These calculated values have been blurred a little, so none is exact.

Turning to Sn$_{\mathrm{i}}$ migration in hafnia (Pca2$_{1}$, polar orthorhombic, +4 charge state) (remark: r2SCAN's barrier changed by +0.41 eV from the smaller supercell to the larger, so it may not be converged in the cell's size), the approximate r2SCAN upper bound on the 3D migration barrier amounts to about 3.4 eV.
Going by approximate HSE06, the metastable (0/1+) thermodynamic transition level below the conduction band edge for the (C$_{\mathrm{O}}$–V$_{\mathrm{O}}$) defect complex in bixbyite indium(III) oxide (Ia$\bar{3}$) should be 0.6 eV.
Approximate r2SCAN predicts the segregation energy at the most favorable site for the Ir host with Ta solute at T = 650 K to be about -0.32 eV.
Result for Al in place of Ge or Si at the interface of Ge on Si0.25Ge0.75(001) (0.79×10¹⁴ per cm²) (remark: the alloy is an ordered stand-in), approximate r2SCAN level, impurity energy at the interface relative to the Ge interior: 0.0 eV.
In this work, the migration barrier for 3D diffusion for Cr$_{\mathrm{i}}$ migration in gallium(III) arsenide (F$\bar{4}$3m, zinc-blende, +1 charge state, unpaired electrons: 5) at the approximate r2SCAN level is 0.6 eV.
[approximate r2SCAN with HSE06 band edges] The barrier height Φ$_{Bp}$ for the interface between Ir$_{3}$Si and a-ZrO$_{2}$ (remark: a learned potential made the glass; doubtful) is 3.3 eV.
Using approximate r2SCAN, we find that the segregation energy from bulk GaAs for S replacing As or P at the interface of In$_{0.5}$Ga$_{0.5}$P grown on GaAs(001) (sheet concentration of 0.78×10¹⁴ atoms/cm²) is -0.16 eV.
When the (Al$_{\mathrm{Si}}$–V$_{\mathrm{N}}$) defect complex in β-silicon nitride (remark: at or just beyond a band edge in HSE06) is treated with approximate r2SCAN, the (3-/2-) thermodynamic transition level above the valence band edge is 5.30 eV.
Applied to the 2D heterostructure lanthanum oxychloride/palladium disulfide (remark: this method failed a lab check: barrier for holes), approximate r2SCAN+rVV10 with HSE06 band edges gives the valence band discontinuity ΔE$_{v}$ (positive if higher in PdS$_{2}$) as 1.78 eV.
Here the conduction band discontinuity ΔE$_{c}$ (positive if higher in CaI$_{2}$) for the 2D heterostructure calcium iodide/tungsten diselenide is given by approximate r2SCAN+rVV10 with HSE06 band edges as 0.94 eV.
Applied to an a-AlO$_{0.6}$N$_{0.6}$/gallium nitride stack (remark: a learned potential made the glass; this method failed a lab check: barrier for electrons), approximate r2SCAN with hybrid band edges gives the conduction-band offset ΔE$_{c}$ (Al$_{1}$O$_{0.6}$N$_{0.6}$ relative to GaN) as about 1.70 eV.
Within the approximate r2SCAN approximation, the ΔE$_{m}$ for migration in the (0 0 1) plane for vacancy-mediated oxygen diffusion on the nitrogen sublattice in tantalum mononitride (P$\bar{6}$m2, WC-type) takes the value 3.6 eV.
With approximate HSE06, the (0/1+) thermodynamic transition level above the valence band edge for the (S$_{\mathrm{As}}$–Si$_{\mathrm{Ga}}$) defect complex in zinc-blende gallium(III) arsenide is 0.8 eV.
In the approximate r2SCAN+rVV10 with HSE06 band edges description of tetragonal lanthanum copper oxyselenide (102) on cubic strontium titanate (100), the conduction band discontinuity ΔE$_{c}$ (positive if higher in LaCuOSe) is about 1.58 eV.
Result for the (V$_{\mathrm{O}}$–V$_{\mathrm{O}}$) defect complex in alpha-quartz germania (P3$_{1}$21) (remark: v_O–v_O(+4) may not be converged), approximate HSE06 level, association energy (Fermi level at the host's own trapped hole's level, positive if bound): about 0.05 eV.
In this work, the unrelaxed W$_{sep}$ for single-layer gallium selenide/nickel(111) at the approximate r2SCAN+rVV10 level is about 0.75 J m⁻².
In the case of Si on Ga's site next to interstitial F in InGaZnO4 (P2/m, an ordered alloy) (remark: Si_Ga–F_i(0) can rearrange into a lower defect; Si_Ga–F_i can rearrange into a lower defect), the (0/1+) thermodynamic transition level above the valence band edge from approximate PBE0 is 0.69 eV.
